Please note that all values here are machine-learned estimates of the indicated method's results, not actual calculations or measurements. Some random noise has been added.

Entry for interstitial Co trapped by a dopant-vacancy complex of composition Se4V in diamond-cubic Ge (remark: all defects neutral): surrogate HSE06 hybrid DFT binding energy of the added interstitial = 1.3 eV.
For the E_bind (neutral pair from neutral constituents, > 0 is attractive) for a Mn-on-Mg substitution next to an In-on-Mg substitution in MgO (Fm-3m, No. 225), the surrogate HSE06 hybrid DFT value is 1.5 eV.
When Sn occupying one Ge site placed at the Ru-on-Ge (110) interface (remark: an idealized interface) is treated with surrogate r2SCAN meta-GGA, the segregation energy (negative when the best interface site is more stable than a site inside the semiconductor) is -0.2 eV.
[surrogate r2SCAN meta-GGA] The interfacial segregation energy for substitutional Al on the Si site at an interface site in the amorphous SnO2/Si (001) stack (remark: an idealized interface; a learned potential made the glass) is -2.0 eV.
Density functional theory with surrogate r2SCAN meta-GGA puts the minimum segregation energy (interface minus semiconductor interior, at the most favourable site) for Au on Ge (110) with interstitial Ag at the interface (remark: an idealized interface) at about -1.54 eV.
The surrogate HSE06 hybrid DFT functional places the binding energy (positive if they attract) (between neutral defects) for an Al–B defect pair (Al_Ge–B_i) in germanium at about 0.7 eV.
Our surrogate HSE06 hybrid DFT estimate of the binding energy (positive if they attract) (between neutral defects) for the Ga_Ge–Cr_i complex in zincblende SiGe (alloy with ordered site occupancy) is 1.3 eV.
Our surrogate r²SCAN+rVV10 estimate of the work of separation (relaxed separated slabs minus the joined interface, per unit area, with the impurity on its preferred side) for the W (110)/SrO-terminated SrTiO3 (001) (cubic perovskite structure) interface after the addition of 6.6e14 atoms/cm² of C (remark: this method failed a lab check: a work of adhesion's change between two substrates) is about 1.3 J/m^2.
As for Tl (0001) on Mo2C (110) (ζ-Fe2N structure) with Cl at 1/3 monolayer coverage where the two meet (remark: this method has passed no lab check, and failed one on pairs that react), the relaxed work of separation (cost per unit area of detaching the film, with the impurity on the more favourable face) with surrogate r²SCAN+rVV10 comes out at 0.89 J/m^2.
Modelling the Rh (001)/B-terminated NbB2 (0001) (aluminium diboride structure) stack with H at 0.75 monolayer coverage between the layers (remark: this method has passed no lab check, and failed one on pairs that react) with surrogate r²SCAN+rVV10, one finds that the work of separation is 3.7 J/m^2.
In the case of the H_i defect at the Si (001) face beneath a layer of amorphous Y0.8Sr0.2O1.4 (remark: an idealized interface; a learned potential made the glass), the energy of segregation (dopant at the optimal interface site minus dopant in the semiconductor) from surrogate r2SCAN meta-GGA is -0.22 eV.
The surrogate HSE06 hybrid DFT data give the pair binding energy (positive if bound) for neutral defects for the Ta-N pair (Ta_Al–N_i) in alpha-alumina as about 6.24 eV.
Q: What is the surrogate r2SCAN meta-GGA minimum segregation energy (interface minus semiconductor interior, at the most favourable site) for an interstitial Mn atom at the Ge (111) face beneath a layer of PtSi (remark: an idealized interface)? A: -2.7 eV.
Result for NiAl (110) in contact with VB (101) (CrB structure) across an interface containing Mg at 3.0 atoms per nm² (remark: this method has passed no lab check, and failed one on pairs that react), surrogate r²SCAN+rVV10 level, impurity-modified work of separation: 2.5 J/m^2.
With surrogate r2SCAN meta-GGA, the dopant segregation energy (best interface site relative to the semiconductor interior, negative if the interface is preferred) for an interstitial Co atom at the boundary between Si (111) and a film of Zr2Si (relaxed from COD 2310931) (remark: an idealized interface) is about -2.21 eV.
Modelling the Nb interstitial at the Ge (001) face beneath a layer of amorphous Ti0.8Zr0.2O2 (remark: an idealized interface; a learned potential made the glass) with surrogate r2SCAN meta-GGA, one finds that the interface segregation energy is about -1.8 eV.
The table lists the surrogate HSE06 hybrid DFT neutral-pair binding energy (positive when the pair is more stable than its separate neutral parts) for the Ta-on-W substitution and C at a site normally held by S side by side in ML WS2 as about 0.7 eV.
Within the surrogate HSE06 hybrid DFT approximation, the pairwise binding energy for the 1NN complex of Sr occupying one Mo site with one Te atom in place of a host S atom in ML MoS2 (remark: all defects neutral) takes the value 0.09 eV.
